Machine-learning estimates (not calculations):

Co3O6Y (C2/m) by ML-r2SCAN+U (remark: without LO-TO splitting) → top zone-centre optical mode 673 cm^-1
CaHfTe6Y2 (P-31m) by ML-r2SCAN+rVV10 (remark: without LO-TO splitting) → top zone-centre optical mode 206 cm^-1